Surrogate-model predictions

Compound  Symmetry  System  Theory  Remark  Result
4H-silicon carbide  -  Sc_Si-N_Si  ML-HSE06  shallow levels aren't counted  (0/+) charge transition level above the VBM 0.26 eV
cassiterite (tin dioxide)  -  Si_O-P_Sn  estimated HSE06  -  binding energy (Fermi level at the conduction band minimum, energy released on pairing) 1.74 eV
monoclinic zirconia  P2_1/c  S_O-Ge_Zr  ML-predicted HSE06  shallow levels aren't counted  (2−/0) charge transition level above the VBM 4.09 eV
alpha-alumina  -  O_i-V_Al  ML-predicted HSE06  -  binding energy (V_Al′′ + O_i× -> (V_Al–O_i)′′, energy released on pairing) 1.87 eV
α-quartz silica  P3_221  Fe_i-Al_Si  surrogate HSE06  shallow levels aren't counted  (−/0) charge transition level above the VBM 5.56 eV
2H-molybdenum disulfide  -  Ta_Mo-Cu_Mo  ML-HSE06  -  binding energy (neutral defects, energy released on pairing) 0.34 eV
ZnO (zinc oxide)  -  interstitial Ru diffusion, neutral charge state  ML-r2SCAN  -  migration barrier 1.19 eV
Cu2O  Pn-3m  Co migration by the interstitial mechanism, cuprite, charge +1  surrogate r2SCAN  -  migration barrier 0.64 eV